Machine-learning estimates, not calculations

- rhombohedral LaAlO3, complex of a phosphorus atom occupying an aluminum site and substitutional zirconium on the aluminum sublattice: ML-estimated HSE06 (remark: shallow levels aren't counted) ε(+1/0) referenced to the valence band edge 5.14 eV